Approximate values from a learned model for real and hypothetical materials:

With ML-HSE06, we obtain for AsHgP [P41212] a predicted band gap of 1.13 eV.
With ML-HSE06, we obtain for Cs7F15Sr4 [P21/c] a predicted band gap of 7.73 eV.